# Learned estimates of DFT results for materials that may not exist (not simulated directly)

Formula  Method  Mass density (ρ) [g/cc]
amorphous Sc63Si32Al5 oxynitride with 8% N  an ML model of a learned potential  3.36
melt-quenched amorphous As36Sb31S33  an ML model of a learned potential  4.47
melt-quenched amorphous 74.2SiO2–14.5La2O3–11.3Ta2O5 (mol%)  an ML model of a learned potential  4.19
melt-quenched amorphous Ge30Si9Te42S19  an ML model of a learned potential  4.38
amorphous La55Al23Si22 oxide  an ML model of a learned potential  4.89
amorphous As63Te8S22Se7  an ML model of a learned potential  4.09
melt-quenched amorphous As60S32Se8  an ML model of a learned potential  3.65
melt-quenched amorphous 65.8TiO2–15.8Ta2O5–10.8Sc2O3–7.6SiO2 (mol%)  an ML model of a learned potential  4.97
amorphous Ga32S68  an ML model of a learned potential  2.93
amorphous O46Ti30Ta24 oxynitride with 36% N  an ML model of a learned potential  5.55
melt-quenched amorphous Si39Sb5Te38Se18  an ML model of a learned potential  3.95
melt-quenched amorphous Ti19As8S73  an ML model of a learned potential  2.80
amorphous Ge42As30Te19Se9  an ML model of a learned potential  5.01
melt-quenched amorphous Si0.82Ta0.18O1.156N0.623  an ML model of a learned potential  3.65
melt-quenched amorphous 75.8SiO2–15.5La2O3–8.7Al2O3 (mol%)  an ML model of a learned potential  3.40
amorphous S37Se63  an ML model of a learned potential  3.33